Approximate values from a learned model for real and hypothetical materials (not simulated directly)

[ML-DFT (r2SCAN)] amorphous AlScSrTiON (21.7 at.% Al, 9.8 at.% Sc, 8.1 at.% Sr, 3 at.% Ti, 49.3 at.% O and 8 at.% N) (remark: a learned potential made the glass): formation energy per atom = -2.99 eV/atom